ML estimates for real and hypothetical materials.

formula & space group & system & functional & remark & result \\
\hline
orthorhombic W$_{5}$Ga$_{6}$ & Cmmm, No. 65 & (170) surface plane & ML-r2SCAN meta-GGA & - & work function 4.55 eV \\
orthorhombic CaSi$_{2}$O$_{5}$ & Pnma, No. 62 & Ca vacancy hopping, ion charge: 2, path: the easiest & ML-HSE06 on a learned potential's paths & - & migration barrier 2.02 eV \\
a-YN deposited on GaN & - & - & ML-r2SCAN with hybrid band edges & a learned potential made the glass; this method failed a lab check & electron barrier 0.11 eV \\
hexagonal LiAgIn$_{2}$O$_{4}$ & P6$_{3}$/mmc, No. 194 & - & ML-r2SCAN meta-GGA & - & energy of formation -1.57 eV/atom \\
orthorhombic V$_{2}$NiIr$_{5}$ & Amm2, No. 38 & - & ML-r2SCAN meta-GGA & - & plasma frequency 3.82 eV \\
orthorhombic LiBiCdGeTe$_{4}$ & Pmmm, No. 47 & (021) surface plane & ML-r2SCAN meta-GGA & - & surface energy 0.24 J/m2 \\
tetragonal NiGa$_{5}$ & I4/mcm, No. 140 & - & ML-r2SCAN meta-GGA & - & estimated band gap 0.00 eV \\
tetragonal Ti$_{2}$PdC & P4/mmm, No. 123 & - & ML-r2SCAN meta-GGA & - & estimated band gap 0.00 eV \\
Ba3Sc2O6 & I4/mmm & (001) surface, from the bulk band edges & ML-r2SCAN meta-GGA & - & ionization energy 4.11 eV \\
Rh$_{3}$Ni/a-Al$_{2}$O$_{3}$ gate stack, with 7 O/nm² at the interface & - & - & ML-r2SCAN meta-GGA & a learned potential made the glass; this method failed a lab check & effective work function 6.21 eV \\
triclinic C$_{18}$H$_{16}$Sb$_{2}$O$_{2}$ & P$\bar{1}$, No. 2 & - & ML-r2SCAN+rVV10 & - & estimated band gap 2.59 eV \\
monoclinic Na$_{3}$Sc$_{2}$SbTe$_{6}$ & C2/m, No. 12 & - & ML-r2SCAN meta-GGA & - & mean electron mass 1.22 m_e \\
orthorhombic Sc$_{2}$FeRu$_{2}$Rh$_{3}$B$_{2}$ & Pbam, No. 55 & (010) surface plane & ML-r2SCAN meta-GGA & - & surface energy 2.52 J/m2 \\
La (111) bonded to X2 oxyorthosilicate-structured Y$_{2}$SiO$_{5}$ (001) & - & - & ML-r2SCAN+rVV10 & this method failed a lab check & work of separation 1.37 J/m² \\
tetragonal Ca$_{7}$CrO$_{7}$ & P4/nmm, No. 129 & - & ML-r2SCAN meta-GGA & - & energy of formation -2.92 eV/atom \\
Tl2Ag2GeTe4 & Fmm2 & - & ML-r2SCAN+rVV10 & - & shear modulus 11.5 GPa \\
bcc Mo (100) on fergusonite GdNbO$_{4}$ (010) & - & - & ML-r2SCAN+rVV10 & this method failed a lab check & work of separation 1.74 J/m² \\
amorphous AlZrSiON (26 at.% Al, 12.6 at.% Zr, 2 at.% Si, 41.6 at.% O and 17.8 at.% N) & - & - & ML-r2SCAN+rVV10 & a learned potential made the glass & formation energy -2.72 eV/atom \\
hexagonal B$_{2}$TeSCl$_{2}$ & P6$_{3}$/mmc, No. 194 & - & ML-r2SCAN meta-GGA & - & shear modulus 7.9 GPa \\
Sm3Au3Bi4 & I-43d & In on Bi's site & ML-HSE06 hybrid DFT & further charges may be stable; 4f levels left out & transition level above valence band (+1/0) 0.16 eV \\
amorphous AlSiTiHfON (22.1 at.% Al, 10.4 at.% Si, 6 at.% Ti, 1.6 at.% Hf, 41.3 at.% O and 18.6 at.% N) & - & - & ML-r2SCAN with HSE06's shift & a learned potential made the glass; this method failed a lab check & estimated Tauc gap 3.73 eV \\
CuZn on ZnO(10-10) & - & - & ML-r2SCAN with HSE06 band edges & this method failed a lab check & electron barrier 0.10 eV \\
monoclinic Tl$_{3}$BSe$_{3}$ & P2$_{1}$/m, No. 11 & Pb-on-Tl substitution (PbTl) & ML-HSE06 hybrid DFT & further charges may be stable & transition level above valence band (+1/0) 1.21 eV \\
Ca3Ga3SbGe2O14 & P321 & (10-10) surface, from the bulk band edges & ML-r2SCAN meta-GGA & - & ionization energy 8.14 eV \\